single-layer SnS2/Ru(0001) interface / ML-r²SCAN+rVV10 / unrelaxed work of separation 6.29 J/m²
single-layer GeS/CoSi2(110) interface / ML-r²SCAN+rVV10 / unrelaxed work of separation 1.81 J/m²
single-layer WS2/Cd(0001) interface / ML-r²SCAN+rVV10 / unrelaxed work of separation 0.44 J/m²
single-layer WSi2N4/Ti2CCl2 interface / ML-r²SCAN+rVV10 / unrelaxed work of separation 0.29 J/m²
monolayer WS2 on Ca2N / ML-r²SCAN+rVV10 / unrelaxed work of separation 1.41 J/m²
single-layer PtS2/NbSe2 interface / ML-r²SCAN+rVV10 / unrelaxed work of separation 0.31 J/m²
single-layer PtS2/NiSi2(111) interface / ML-r²SCAN+rVV10 / unrelaxed work of separation 0.73 J/m²
monolayer HfSe2 on TiC(100) / ML-r²SCAN+rVV10 / unrelaxed work of separation 0.48 J/m²
single-layer MoSi2N4/TaN(110) interface / ML-r²SCAN+rVV10 / unrelaxed work of separation 1.15 J/m²
single-layer WSSe (S side down)/TaN(100) interface / ML-r²SCAN+rVV10 / unrelaxed work of separation 1.47 J/m²
single-layer GeSe/In(101) interface / ML-r²SCAN+rVV10 / unrelaxed work of separation 0.54 J/m²
single-layer phosphorene/Zn(10-10) interface / ML-r²SCAN+rVV10 / unrelaxed work of separation 0.51 J/m²